Surrogate-model predictions

Formula & Space group & System & Functional & Result \\
\hline
zinc-blende GaAs & - & S on the As site next to a Cu atom at an interstitial site & estimated HSE06 & binding energy (positive if they attract) (between neutral defects) 0.66 eV \\
bixbyite In2O3 & - & complex of La substituting for In and substitutional Y on the In sublattice & estimated HSE06 & binding energy at E_F = mid-gap 0.02 eV \\
wurtzite AlN & - & Be on Al's site next to interstitial Cl & ML-estimated HSE06 & neutral-state association energy 3.95 eV \\
quartz (SiO2) & P3221 & nearest-neighbor pair of an Y_Si substitution and a S_O substitution & ML-predicted HSE06 & binding energy for E_F pinned at mid-gap 0.52 eV \\
bixbyite Sc2O3 & - & nearest-neighbor pair of a missing O atom and Be substituting for Sc & ML-predicted HSE06 & complex binding energy with E_F at mid-gap 1.66 eV \\
Si2N2O & Cmc21 & Cl_N-V_N complex & estimated HSE06 & binding energy (positive if they attract) (Fermi level at mid-gap) 2.54 eV \\
2H-WSe2 & - & F on Se's site next to interstitial Se & estimated HSE06 & energy gain upon F_Se(-1) + Se_i(0) → F_Se–Se_i(-1) 0.88 eV \\
α-Al2O3 & - & Ge on Al's site next to Li on Al's site & ML-estimated HSE06 & equilibrium binding energy at the conduction band's bottom -1.28 eV \\